# Properties predicted by machine learning for materials that may not exist

Compound & Space group & System & Theory & Remark & Result \\
\hline
GaTe monolayer contacted by VSe$_{2}$ & - & - & ML-r2SCAN+rVV10 with HSE06 band edges & this method failed a lab check & E$_{c}$ − E$_{F}$ at the interface 1.41 eV \\
Au$_{4}$Be$_{3}$ & I$\bar{4}$3d, no. 220 & - & ML-DFT-r2SCAN & - & elastic shear modulus 33.0 GPa \\
NaTaO$_{3}$/CaZr$_{x}$Ti$_{1-x}$O$_{3}$ (x = 0.75) heterojunction, strained to Ba$_{0.5}$Sr$_{0.5}$TiO$_{3}$ (001) & - & - & an ML model of a dielectric-dependent hybrid+SOC & this method failed a lab check & barrier height for holes going from the first layer to the second layer 0.14 eV \\
TiNbIr$_{2}$ & C2/m, no. 12 & (31$\bar{1}$)-oriented surface & ML-DFT-r2SCAN & - & WF 4.44 eV \\
CaCr$_{2}$Ag$_{7}$F$_{15}$ & P2$_{1}$, no. 4 & - & ML-DFT-r2SCAN & - & total (electronic + ionic) dielectric constant 9.1 \\
Pnnm FeAs2(101) on C2/c ZnSiO3(110) & - & - & ML-r2SCAN+rVV10 with HSE06 band edges & - & barrier height for holes going from the film to the substrate 3.16 eV \\
Sr$_{5}$V$_{2}$O$_{6}$ & Pbam, no. 55 & (110)-oriented surface, from the bulk band edges & ML-DFT-HSE06 & - & VBM depth below vacuum 2.64 eV \\
Sc$_{8}$N$_{5}$H$_{3}$ & P$\bar{4}$m2, no. 115 & - & ML-DFT-PBEsol & - & elastic shear modulus 109 GPa \\
Ti3Sb & Pm-3n & (210) surface & ML-DFT-r2SCAN & - & specific surface energy 1.64 J m-2 \\
BaTeSe2 & P4/mmm & - & ML-r2SCAN+rVV10 & - & estimated energy gap 0.00 eV \\
non-crystalline AlSiON (34.9 at.% Al, 6.2 at.% Si, 47.8 at.% O and 11.2 at.% N) & - & - & ML-r2SCAN+rVV10 & a learned potential made the glass & Young's modulus of elasticity 167 GPa \\
LaGa$_{2}$Cu$_{2}$Ag$_{2}$Au$_{12}$ & Cmmm, no. 65 & (201)-oriented surface & ML-DFT-r2SCAN & - & WF 4.51 eV \\